Estimated by a model fitted to DFT

crystal; space group; case; method; remark; result
monoclinic hafnium dioxide; -; F-Cu pair (F_O–Cu_i); ML-HSE06; -; E_b (positive = bound) for (F_O-Cu_i)^{2+} formed from F_O^{+} + Cu_i^{+} -0.09 eV
rutile TiO2; P42/mnm; Ag on Ti's site next to Si on O's site; estimated HSE06; shallow levels aren't counted; double acceptor level (-/2-) above E_v 2.88 eV
bixbyite indium sesquioxide; Ia-3, No. 206; As-Se pair (As_In–Se_O); ML-predicted HSE06; -; E_b (positive = bound) for (As_In-Se_O)^{8+} formed from As_In^{2+} + Se_O^{6+} -2.13 eV
indium monophosphide (InP); -; B-Co pair (B_In–Co_i); ML-HSE06; -; E_b (positive = bound) for (B_In-Co_i)^{+} formed from B_In^{0} + Co_i^{+} 0.22 eV
Si; Fd-3m; Cr migration by the interstitial mechanism, diamond-cubic, charge +2; ML-HSE06; -; migration barrier 0.86 eV
4H-SiC; P63mc; interstitial Co next to interstitial O; ML-HSE06; -; E_b (positive = bound) for (Co_i-O_i)^{-} formed from Co_i^{+} + O_i^{2-} 1.7 eV
α-quartz silicon(IV) oxide; -; Ca-N pair (Ca_Si–N_O); ML-HSE06; -; E_b (positive = bound) for (Ca_Si-N_O)^{2-} formed from Ca_Si^{2-} + N_O^{0} 0 eV
aluminium nitride (AlN); -; pair made of a Si-on-Al substitution and an interstitial vanadium atom; ML-estimated HSE06; -; E_b (positive = bound) for Fermi level in the middle of the gap -0.39 eV